## H4Se13O17 in Fdd2
ML-r²SCAN+rVV10 results
me*: 5 mₑ

## C11F18N4O5SZn in P-1, triclinic
ML-r²SCAN+rVV10 results
me*: 13 mₑ

## KCeAuSe3 in Cmcm
ML-r²SCAN+rVV10 results
me*: 34 mₑ

## C2CdCs2O6 in Cmme, orthorhombic
ML-r²SCAN+rVV10 results
me*: 0.7 mₑ